Estimates, from a fitted model

# ML-estimated direct bandgap [eV]; ML-estimated Debye temperature [kelvins]
CuBiSe<sub>2</sub> (copper bismuth selenide) (Pnma) = 0.67 182
AlSe (aluminum selenide) = 3.05 243
GeNCl = 4.97 299
BaSi<sub>2</sub>P<sub>2</sub> = 1.46 369
CsSiScS<sub>4</sub> = 3.27 242
Ge<sub>0.23</sub>Sn<sub>0.77</sub>S = 1.36 226
AlSb<sub>0.94</sub>Bi<sub>0.06</sub> (F-43m) = 1.71 288
TlGaSTe = 1.22 161
Cu<sub>0.59</sub>Ag<sub>0.41</sub>In<sub>5</sub>S<sub>8</sub> (copper silver indium sulfide) = 1.71 251
Ba<sub>2</sub>Ca<sub>3</sub>V<sub>4</sub>O<sub>15</sub> (barium calcium vanadium oxide) = 4.46 381
FeSbCl<sub>6</sub> = 2.18 167
HfSnWS<sub>5</sub> (hafnium tin tungsten sulfide) = 1.42 230
RbYbTe<sub>0.2</sub>S<sub>1.8</sub> = 1.80 217
Nb<sub>0.36</sub>Ti<sub>0.64</sub>S<sub>2</sub> (niobium titanium sulfide) = 0.54 315
VNa3Se4 = 1.52 173
AgDySe<sub>3</sub>Sr = 2.40 218
Ba<sub>5</sub>CaTe<sub>6</sub> (barium calcium telluride) = 2.68 174
Sn0.9Sb0.1S2 = 2.45 229
NbAg<sub>3</sub>S<sub>4</sub> (niobium silver sulfide) = 2.91 182
IrKS<sub>2</sub> (iridium potassium sulfide) = 2.12 295
Na<sub>2</sub>MoC<sub>2</sub> (sodium molybdenum carbide) = 1.73 322
Mg2TaN3 = 2.64 544
OTe = 2.42 221
S<sub>3</sub>ScCu<sub>3</sub> (P2<sub>1</sub>2<sub>1</sub>2<sub>1</sub>) = 1.58 327
Ce<sub>0.94</sub>Hf<sub>0.06</sub>O<sub>2</sub> (cerium hafnium oxide) = 3.31 448
Al<sub>0.69</sub>Ga<sub>0.3</sub>N<sub>0.31</sub>P<sub>0.7</sub> = 2.28 539
CoGe3As3 (Cm) = 0.55 342
Gd<sub>3</sub>Si<sub>2</sub>IN<sub>8</sub> = 3.23 379
Y<sub>3</sub>Ni<sub>3</sub>SnPO<sub>14</sub> = 3.09 493
Na<sub>2</sub>CoSi<sub>2</sub> (sodium cobalt silicide) = 0.59 376
Sc<sub>0.05</sub>La<sub>0.95</sub>N<sub>0.94</sub> (scandium lanthanum nitride) (Fm-3m) = 1.08 362
PrErO3 = 6.04 401